Approximate values from a learned model (not first-principles results)

ML-r2SCAN+rVV10 run on AgH10IN6O12 [P-1] finished: mean electron mass = 6.4 electron masses
ML-HSE06 + SOC run on Zn2SnSiAs4 [I-4] finished: mean electron mass = 0.108 electron masses
ML-DFT (r2SCAN) run on CaHf7O15 [P-1] finished: mean electron mass = 3.4 electron masses
ML-r2SCAN+rVV10 run on C10H5BrO3 [P-1] finished: mean electron mass = 5.2 electron masses
ML-DFT (r2SCAN) run on Cs4B9S9 [P-1] finished: mean electron mass = 2.05 electron masses
ML-DFT (r2SCAN) run on Ga2O12Se3 [R-3] finished: mean electron mass = 0.48 electron masses
ML-DFT (r2SCAN) run on ErNaP2S6 [P-1] finished: mean electron mass = 1.20 electron masses
ML-r2SCAN+U run on MnO4Y2 [Pnma] finished: mean electron mass = 0.62 electron masses
ML-r2SCAN+U+rVV10 run on F6GeRbV [P312] finished: mean electron mass = 29 electron masses
ML-r2SCAN, without spin-orbit coupling, over all directions run on CsTbO2 [P63/mmc] finished: mean electron mass = 0.52 electron masses
ML-r2SCAN+U+rVV10 run on As2Ni3O8 [Cmce] finished: mean electron mass = 0.39 electron masses
ML-r2SCAN+rVV10 run on Co4Ge3Si3Te6 [R-3] finished: mean electron mass = 1.45 electron masses
ML-r2SCAN, without spin-orbit coupling, over all directions run on Be4S5Sr [Cmc2_1] finished: mean electron mass = 0.59 electron masses
ML-r2SCAN+rVV10 run on C12H36Cl2MoAs4 [I-42m] finished: mean electron mass = 7.3 electron masses
ML-DFT (r2SCAN) run on BaCCaO4 [P1] finished: mean electron mass = 0.90 electron masses
ML-DFT (r2SCAN) run on Au2CaCdCeCl8F6 [I422] finished: mean electron mass = 22.1 electron masses
ML-DFT (r2SCAN) run on AgGaHfSe3 [Cmcm] finished: mean electron mass = 0.49 electron masses
ML-r2SCAN+rVV10 run on H21C16BrN4O5 [P4/nmm] finished: mean electron mass = 8.7 electron masses
ML-DFT (r2SCAN) run on Cu2LaNbO8Sr2 [I4/mcm] finished: mean electron mass = 1.01 electron masses
ML-DFT (r2SCAN) run on Ba2F2Se [I4/mmm] finished: mean electron mass = 0.71 electron masses
ML-r2SCAN+rVV10 run on Ag4BaBr6 [I-42m] finished: mean electron mass = 0.32 electron masses
ML-r2SCAN+rVV10 run on Au2La4Pb2Te13Y2 [Pna2_1] finished: mean electron mass = 0.51 electron masses
ML-DFT (r2SCAN) run on HfO8Sn2Ti [I-4m2] finished: mean electron mass = 2.16 electron masses
ML-DFT (r2SCAN) run on Ag4Al2BeIn2Te12Zn3 [P-1] finished: mean electron mass = 0.149 electron masses
ML-DFT (r2SCAN) run on Ag7Al6O14Y [R-3] finished: mean electron mass = 0.56 electron masses
ML-r2SCAN+rVV10 run on O5Sc2Sn2 [Pa-3] finished: mean electron mass = 0.87 electron masses
ML-r2SCAN+rVV10 run on YH18C18IO8 [P2_1/m] finished: mean electron mass = 5.8 electron masses
ML-DFT (r2SCAN) run on EuHI [P4/nmm] finished: mean electron mass = 0.60 electron masses
ML-DFT (r2SCAN) run on LiGaSeO [Cc] finished: mean electron mass = 0.29 electron masses
ML-HSE06 with spin-orbit coupling where it matters, over all directions run on BaCaPbO4 [Pmc21] finished: mean electron mass = 0.44 electron masses
ML-DFT (r2SCAN) run on F5KSbTl [Cmcm] finished: mean electron mass = 0.98 electron masses
ML-DFT (r2SCAN) run on Hg3Se2F2 [I213] finished: mean electron mass = 0.37 electron masses